Machine-learning estimates for real and hypothetical materials:

We ran ML-r2SCAN+rVV10 on In$_7$F$_9$ (space group Pa$\bar{3}$) and found that its energy separation ΔE to the next valence band is 0.003 eV.
We ran ML-r2SCAN+rVV10 with HSE06 band edges on Pt (111) (Fm$\bar{3}$m) on an As$_2$Te$_3$ (001) (C2/m) substrate (remark: this method failed a lab check) and found that its hole barrier height is 0.38 eV.